Nb2Ta3Si (space group P63/mmc)
functional: ML-r2SCAN
spectral extent of optical hyperbolicity: 0.000 eV

Na6Sr3Y3Pd2Rh2 (space group #83)
functional: ML-r2SCAN
spectral extent of optical hyperbolicity: 0.000 eV

TiZr3W8 (space group R3m)
functional: ML-r2SCAN
spectral extent of optical hyperbolicity: 0.000 eV

LaYMg8Zr8Al6 (space group #157)
functional: ML-r2SCAN
spectral extent of optical hyperbolicity: 0.000 eV